These calculated values have been blurred a little, so none is exact.

Based on approximate HSE06, the interfacial segregation energy relative to bulk In0.5Ga0.5P for substitutional S on the As or P site at the In0.5Ga0.5P/GaAs(001) heterointerface (1.56×10¹⁴ atoms/cm²) is estimated at -0.01 eV.
Within the approximate r2SCAN approximation, the lowest energy found at a separation of 3.56 Å relative to the nearest-neighbor pair (charge state 0) for Al on C's site next to As on C's site in C (Fd-3m) takes the value -1.21 eV.
We consider the P–Si complex (P_C–Si_C) in cubic C (carbon) (No. 227) (remark: the host may rearrange around P_C–Si_C(-3)), for which the approximate r2SCAN metastable (2-/3-) CTL above the VBM is about 4.16 eV.
For a system consisting of the monoclinic Nb2O5(001)/hexagonal MoTe2(0001) heterointerface, the approximate r2SCAN+rVV10 with HSE06 band edges ΔEv (Nb2O5 relative to MoTe2) is -3.5 eV.
The approximate r2SCAN+rVV10 with HSE06 band edges result for the ΔEc (Y2S3 relative to CdTe) of P21/m Y2S3(10-1) on F-43m CdTe(110) is about 0.14 eV.
Approximate r2SCAN+rVV10 with HSE06 band edges puts the ΔEv (MoSe2 relative to CdCl2) for CdCl2 on MoSe2 (remark: this method failed a lab check: barrier for holes) at about 3.46 eV.
Note that the approximate PBE0 (2+/1+) CTL above the VBM for the P–vacancy complex (P_Si–V_O) in alpha-quartz silicon dioxide (No. 154) (remark: the host may rearrange around P_Si–v_O(+2)) is 1.84 eV.
As for Ge on Y's site next to Hf on Y's site in cubic Y2O3 (Ia-3), the pairing energy for Fermi level at the host's own trapped hole's level (> 0 is attractive) with approximate HSE06 comes out at about -0.17 eV.
Next is the Al–Cr complex (Al_Si–Cr_i) in diamond cubic silicon (No. 227), where approximate HSE06 puts the pairing energy for neutral defects (> 0 is attractive) at about 1.9 eV.
The approximate r2SCAN (VASP, relaxed) result for the change in n-type Schottky barrier height of B substituting for Si in plane 5 (site 1, 4 Si neighbors) at the a-Ti0.50Si0.50/Si interface, sample 5 is 1.02 eV.
Property: three-dimensional migration energy; system: diffusion of interstitial F in cubic ZnS (zinc(II) sulfide) (No. 216, zinc-blende, 1- charge state); approximate HSE06 value: 1.7 eV.
Approximate r2SCAN puts the migration energy barrier along the [0 0 1] direction for Pd migration by the interstitial mechanism in Si2N2O (Cmc21, orthorhombic, charge +1, unpaired electrons: 1) at about 0.8 eV.
